Predictions of a model fitted to DFT for known or invented materials

[ML-DFT (r2SCAN)] LiBiSiO4 (001) (space group #14), from the bulk band edges: ionization energy = 6.12 eV